Estimated by a model fitted to DFT

| compound | symmetry | system | method | remark | result |
|---|---|---|---|---|---|
| hafnium dioxide | Pca2₁ | sodium–yttrium complex (Na(Hf)–Y(Hf)) | ML-predicted HSE06 | shallow levels aren't counted | (0/1-) defect level below the bottom of the conduction band 5.11 eV |
| 3C-carborundum | - | chlorine–nitrogen complex (Cl(Si)–N(C)) | ML-predicted HSE06 | shallow levels aren't counted | (1+/0) defect level below the bottom of the conduction band 0.7 eV |